Estimates for ideal, clean interfaces

surrogate r²SCAN+rVV10 run on ZrRu(110) (Pm3̄m)/K₂Se(111) (Fm3̄m) stack (remark: this method failed a lab check: work of separation) finished: separation work = 0.86 J/m^2
surrogate r²SCAN+rVV10 run on Pm-3m RuAl(110) on Pm-3m Ti3AlC(110) finished: separation work = 4.79 J/m^2
surrogate r²SCAN+rVV10 run on GaSb(110) (F4̄3m)/TiS₂(0001) (P3̄m1) stack finished: separation work = 0.28 J/m^2
surrogate r²SCAN+rVV10 run on FeNi₃(110) (Pm3̄m)/CdSe(112̄0) (P6₃mc) stack (remark: this method failed a lab check: work of separation) finished: separation work = 1.75 J/m^2
surrogate r²SCAN+rVV10 run on PbSb₂O₆(101̄2) (P3̄1m)/ZnGeN₂(010) (Pna2₁) stack finished: separation work = 1.79 J/m^2
surrogate r²SCAN+rVV10 run on Ti(0001)/Sn-terminated Zr₂SnC(0001) interface (remark: this method has passed no lab check, and failed one on pairs that react) finished: ideal work of separation (W_sep) = 3.66 J/m^2
surrogate r²SCAN+rVV10 run on Re(0001) on Li2SiO3(100) (lithium metasilicate structure) (remark: this method failed a lab check: a work of adhesion's change between two substrates) finished: ideal work of separation (W_sep) = 0.53 J/m^2
surrogate r²SCAN+rVV10 run on Pmc21 AlGaN2(100) [wurtzite (11-20)] on R-3c NaNO3(10-11) finished: separation work = 0.77 J/m^2
surrogate r²SCAN+rVV10 run on WC(112̄0) (P6̄m2)/YSb(100) (Fm3̄m) stack finished: separation work = 2.12 J/m^2
surrogate r²SCAN+rVV10 run on Pnma Ni2Ge(100) on Cmcm NbB(010) finished: separation work = 4.15 J/m^2
surrogate r²SCAN+rVV10 run on NiB(010) (Cmcm)/Ir₂Si(001) (Pnma) stack finished: separation work = 3.19 J/m^2
surrogate r²SCAN+rVV10 run on BaGeO₃(001) (P2₁2₁2₁)/NiO(100) (Fm3̄m) stack finished: separation work = 0.92 J/m^2
surrogate r²SCAN+rVV10 run on AgGaS₂(110) (I4̄2d)/TlBiS₂(101̄1) (R3̄m) stack finished: separation work = 0.54 J/m^2
surrogate r²SCAN+rVV10 run on Re(0001) (P6₃/mmc)/MgTe₂(110) (Pa3̄) stack (remark: this method failed a lab check: work of separation) finished: separation work = 2.01 J/m^2
surrogate r²SCAN+rVV10 run on P63/mmc Ti2InN(0001) on Imma BaAg2(011) finished: separation work = 2.1 J/m^2
surrogate r²SCAN+rVV10 run on Fm-3m Cu(111) on R-3c Ni3C(11-23) finished: separation work = 3.65 J/m^2
surrogate r²SCAN+rVV10 run on Tl(0001) on Si3N4(10−10) (α-silicon nitride structure) (remark: this method failed its lab check) finished: ideal work of separation (W_sep) = 1.08 J/m^2
surrogate r²SCAN+rVV10 run on LiC(011) (Immm)/HfO₂(100) (Pca2₁) stack finished: separation work = 1.31 J/m^2
surrogate r²SCAN+rVV10 run on NbAs₂(201̄) (C2/m)/MoTe₂(001) (P2₁/m) stack finished: separation work = 0.53 J/m^2
surrogate r²SCAN+rVV10 run on TaO₂(100) (P4₂/mnm)/ZrTe(101̄1) (P6̄m2) stack finished: separation work = 1.93 J/m^2
surrogate r²SCAN+rVV10 run on Cmcm Ca3VN3(100) on P42/nmc HfO2(001) finished: separation work = 1.49 J/m^2
surrogate r²SCAN+rVV10 run on Mo₅Si₃(110) (I4/mcm)/SiO₂(101̄1) (P3₂21) stack (remark: this method failed a lab check: work of separation) finished: separation work = 2.59 J/m^2
surrogate r²SCAN+rVV10 run on P-6m2 LiPd(10-10) on P-6m2 TaN(10-10) finished: separation work = 2.16 J/m^2
surrogate r²SCAN+rVV10 run on Mo(100) (Im3̄m)/LaAsTe(001) (Pnma) stack (remark: this method failed a lab check: work of separation) finished: separation work = 2.21 J/m^2
surrogate r²SCAN+rVV10 run on P4/mmm MnAl(201) on P-43m Cu3TaSe4(110) (remark: this method failed a lab check: work of separation) finished: separation work = 1.47 J/m^2
surrogate r²SCAN+rVV10 run on P6/mmm ScB2(0001) on Fm-3m TaN(100) finished: separation work = 4.62 J/m^2
surrogate r²SCAN+rVV10 run on RbLuS₂(101̄1) (R3̄m)/As₂Te₃(001) (C2/m) stack finished: separation work = 0.36 J/m^2
surrogate r²SCAN+rVV10 run on Fm-3m SnF3(100) on I-42m Cu2CdSiTe4(001) finished: separation work = 0.41 J/m^2
surrogate r²SCAN+rVV10 run on NiB(110) (Cmcm)/TiAl(110) (P4/mmm) stack finished: separation work = 4.23 J/m^2
surrogate r²SCAN+rVV10 run on LaPt₂(111) (Fd3̄m)/Os(101̄1) (P6₃/mmc) stack finished: separation work = 3.97 J/m^2
surrogate r²SCAN+rVV10 run on Hf₅Si₃(101̄0) (P6₃/mcm)/Ni₃S₂(011̄2) (R32) stack finished: separation work = 4.1 J/m^2
surrogate r²SCAN+rVV10 run on Mo₃Si(111) (Pm3̄n)/Pr₂O₂Se(0001) (P3̄m1) stack (remark: this method failed a lab check: work of separation) finished: separation work = 2.39 J/m^2